Approximate values from a learned model for possibly hypothetical materials (not first-principles results)

tetragonal ordered Si₀.₅Ge₀.₅Pt₄O₃ (I4₁/amd, #141)
functional: ML-vdW-DF3-opt2
formation energy per atom: -0.76 eV atom⁻¹

Na3Pb2PdSe6 (C2/m)
functional: ML-DFT-r2SCAN
formation energy per atom: -0.74 eV atom⁻¹

Sr3Ca3Bi2At6 (P2)
functional: ML-r²SCAN+rVV10
formation energy per atom: -1.46 eV atom⁻¹

Rb3Ce3HfS8 (R-3m)
functional: ML-r²SCAN+rVV10
formation energy per atom: -2.07 eV atom⁻¹

hexagonal Au3 Co2 Ga3 (P-62m, #189)
functional: ML-DFT-r2SCAN
formation energy per atom: -0.04 eV atom⁻¹

cubic Au26 Hg27 P1 (F-43m, #216)
functional: ML-HSEsol
formation energy per atom: 0.01 eV atom⁻¹

rhombohedral Ag3 In1 Y4 (R-3m, #166)
functional: ML-DFT-r2SCAN
formation energy per atom: -0.40 eV atom⁻¹

monoclinic O4 Pd1 Sc2 (P2/c, #13)
functional: ML-DFT-r2SCAN
formation energy per atom: -2.82 eV atom⁻¹

Y3Hf10Zr18S19N12 (Cm)
functional: ML-DFT-r2SCAN
formation energy per atom: -1.84 eV atom⁻¹

MgZrH6 (Fm-3m)
functional: ML-DFT-r2SCAN
formation energy per atom: -0.28 eV atom⁻¹

Sc21CrSn21RuRh9 (C2)
functional: ML-DFT-r2SCAN
formation energy per atom: -0.78 eV atom⁻¹

rhombohedral ordered In₀.₂₅Ga₀.₇₅P₃O₉ (R3, #146)
functional: ML-DFT-HSE06
formation energy per atom: -2.19 eV atom⁻¹